# Approximate values from a learned model (not first-principles results)

We ran ML-r2SCAN+rVV10 on the MgIn$_2$SiGeTe$_6$ (100) surface (No. 62) and found that its ionisation energy is 5.04 eV.